Estimated by a model fitted to DFT

Crystal & Symmetry & System & Functional & Remark & Result \\
\hline
wurtzite AlN & - & nearest-neighbour pair of As occupying one Al site and the Hf-on-Al substitution & ML-predicted HSE06 & shallow levels aren't counted & energy of the +3/+1 transition below the conduction band bottom 3.21 eV \\
alpha-SnO & P4/nmm & Te_O substitutional defect with Mg occupying one Sn site as its nearest neighbour & ML-HSE06 & shallow levels aren't counted & transition level below conduction band (0/-2) 0.07 eV \\
HfZrO4 & Pc & vacancy of O next to interstitial Li, an ordered alloy & ML-estimated HSE06 & shallow levels aren't counted & charge transition level (0/-1) below the conduction band minimum 0.78 eV \\
3C-GaP & - & K on Ga's site next to interstitial K & ML-HSE06 & shallow levels aren't counted & ε(+1/0) measured down from the conduction band edge 1.9 eV \\
c-In2O3 & - & Re_In substitution beside Al in place of one In atom & ML-HSE06 & shallow levels aren't counted & +2/+1 thermodynamic level below the CBM 0.28 eV \\
α-Al2O3 & R-3c & complex of Si occupying one O site and the N_i defect at nearest-neighbour separation & estimated HSE06 & shallow levels aren't counted & +5/+3 transition level relative to the CBM (downward) 6.4 eV \\
monoclinic ZrO2 & - & substitutional Mg on the Zr sublattice next to an extra, interstitial Fe atom & estimated HSE06 & shallow levels aren't counted & E_C − ε(0/-1) 2.32 eV \\
zircon-type HfSiO4 & - & nearest-neighbour configuration of the Mn_i defect and P substituting for Si & ML-estimated HSE06 & shallow levels aren't counted & E_C − ε(-2/-4) 0.85 eV \\
monoclinic HfO2 & - & Nb on Hf's site next to interstitial Na & estimated HSE06 & shallow levels aren't counted & transition level below conduction band (+2/+1) 2.2 eV \\
zinc-blende ZnS & F-43m & interstitial O immediately neighbouring Sr occupying one Zn site & ML-predicted HSE06 & shallow levels aren't counted & ε(0/-2) measured down from the conduction band edge 1.49 eV \\
hexagonal La2O3 & - & Y on La's site next to interstitial Li & ML-HSE06 & shallow levels aren't counted & +1/0 thermodynamic level below the CBM 0.27 eV \\
diamond-cubic Ge & - & nearest-neighbor pair of a Cl atom at an interstitial site and a Sb_Ge substitution & ML-estimated HSE06 & shallow levels aren't counted & +2/+1 transition level relative to the CBM (downward) 0.42 eV \\
orthorhombic Si2N2O & - & complex of C replacing an O atom and Na in place of one Si atom & ML-predicted HSE06 & shallow levels aren't counted & energy of the +1/0 transition below the conduction band bottom 5.16 eV \\
zinc-blende InP & F-43m & single C interstitial and Sr substituting for In on neighbouring sites & surrogate HSE06 & shallow levels aren't counted & ε(+1/0) measured down from the conduction band edge 0.52 eV \\
rutile SnO2 & - & H at an interstitial site with the As_Sn substitutional defect as its nearest neighbour & estimated HSE06 & shallow levels aren't counted & transition level below conduction band (+2/0) 0.74 eV \\
4H-SiC & P63mc & F substituting for C beside a F_C substitution & ML-predicted HSE06 & shallow levels aren't counted & charge transition level (+4/+2) below the conduction band minimum 2.44 eV \\
fluorite CaF2 & - & Li_i defect and the Ge_Ca substitutional defect on neighbouring sites & ML-predicted HSE06 & shallow levels aren't counted & +3/+1 transition level relative to the CBM (downward) 5.1 eV \\
zinc-blende AlAs & - & complex of zirconium at an aluminum site and a beryllium atom at an interstitial site & ML-predicted HSE06 & shallow levels aren't counted & +1/0 transition level relative to the CBM (downward) 0.32 eV \\
rhombohedral LaAlO3 & - & Ga_O substitution paired with sulfur substituting for oxygen & ML-predicted HSE06 & shallow levels aren't counted & energy of the +7/+5 transition below the conduction band bottom 4.48 eV \\
zincite (ZnO) & - & one B atom in place of a host Zn atom with substitutional Ti on the Zn site as its nearest neighbour & ML-predicted HSE06 & shallow levels aren't counted & transition level below conduction band (+3/+2) 0.58 eV \\
diamond (C) & - & B_C substitutional defect paired with Lu substituting for C at nearest-neighbour distance & ML-predicted HSE06 & shallow levels aren't counted & charge transition level (+1/0) below the conduction band minimum 4.1 eV \\
c-BN & - & Ca_B-Be_i pair & estimated HSE06 & shallow levels aren't counted & charge transition level (+1/-1) below the conduction band minimum 0.69 eV \\
InGaZnO4 & P2/m & K in place of one In atom beside Be on the Ga site, an ordered alloy & ML-estimated HSE06 & shallow levels aren't counted & CBM-referenced depth of ε(-1/-2) 1.64 eV \\
cubic BAs & F-43m & Hf substituting for B adjacent to substitutional N on the As site & estimated HSE06 & shallow levels aren't counted & depth of the 0/-1 level below the CBM 0.15 eV \\